Neural-network predictions for known or invented materials

With ML-r²SCAN, we obtain for Gd2CoPd9 [P4/mmm] an estimated E$_g$ of 0.00 eV.

Calculations on C5H5CuIN3O2 [P21/c] with ML-r2SCAN+rVV10 yield an estimated E$_g$ of 0.85 eV.

Calculations on CaCuIn$_5$ [P4/mmm] with ML-LDA yield an estimated E$_g$ of 0.00 eV.

Calculations on C$_{15}$H$_{20}$ClNO$_3$ [P2$_1$] with ML-r2SCAN+rVV10 yield an estimated E$_g$ of 3.96 eV.

Calculations on Mg2AlVO6 [R3] with ML-r²SCAN yield an estimated E$_g$ of 2.36 eV.

Calculations on Nb$_3$AlNi$_{14}$Sb$_4$ [I4/mmm] with ML-r²SCAN yield an estimated E$_g$ of 0.00 eV.

With ML-r²SCAN, we obtain for HfMoCr [P$\bar{6}$2m] an estimated E$_g$ of 0.00 eV.

With ML-r2SCAN+rVV10, we obtain for Cu$_2$SiSe$_4$ [C2/m] an estimated E$_g$ of 0.00 eV.

With ML-r2SCAN+rVV10, we obtain for NiInF5·7H2O [P-1] an estimated E$_g$ of 3.70 eV.

Calculations on LiMg$_2$F$_5$ [Cmcm] with ML-r²SCAN yield an estimated E$_g$ of 7.70 eV.

With ML-r2SCAN+rVV10, we obtain for C$_{18}$H$_{16}$Cl$_4$N$_2$O$_2$ [P$\bar{1}$] an estimated E$_g$ of 2.63 eV.

Calculations on LiAlTa$_2$O$_5$ [P$\bar{6}$c2] with ML-r²SCAN yield an estimated E$_g$ of 1.49 eV.